Learned estimates of DFT results for materials that may not exist (not calculations).

| Formula | Space group | System | Theory | Remark | (0/-) acceptor level above the valence band [eV] |
|---|---|---|---|---|---|
| Ca5ZnO6 | C2/m | Pd on Zn's site | ML-r2SCAN with HSE06 band edges | further charges may be stable | 4.11 |
| monoclinic K2Cd3Ga8As2O13 | P21, #4 | substitutional C impurity at the O site | ML-HSE06 | further charges may be stable | 1.34 |
| orthorhombic CsAsP2S7 | Pbca, #61 | substitutional N impurity at the S site | ML-HSE06 | further charges may be stable | 0.84 |
| cubic ordered Cd0.875Zn0.125O | F-43m, #216 | substitutional Co impurity at the Cd site | ML-HSE06 | further charges may be stable | 1.94 |
| arsenopyrite-type FeSbS | - | substitutional N impurity at the S site | ML-r2SCAN with HSE06 band edges | further charges may be stable | 0.90 |
| monoclinic rubidium tantalate | C2/m, #12 | substitutional W impurity at the Ta site | ML-DD-RSH-CAM | further charges may be stable | 5.97 |
| AcSb3O9 | P21/m | Ge on Sb's site | ML-HSE06 | further charges may be stable | 1.06 |
| orthorhombic GaAl2P3 | Cmc21, #36 | Ga vacancy | ML-HSE06 | further charges may be stable | 0.91 |
| rhombohedral CdGa4Sb4Se | R3m, #160 | substitutional C impurity at the Sb site | ML-r2SCAN+rVV10 with HSE06 band edges | further charges may be stable | 0.04 |
| Ba2Al2S5 | C2/c | N on S's site | ML-DD-RSH-CAM | further charges may be stable | 1.88 |
| rhombohedral CdGa4As4Se | R3m, #160 | substitutional Li impurity at the Cd site | ML-r2SCAN with HSE06 band edges | further charges may be stable | 0.04 |
| orthorhombic ordered Hg0.25Cd0.75Se | Pmn21, #31 | substitutional Li impurity at the Hg site | ML-HSE06 | further charges may be stable | 0.03 |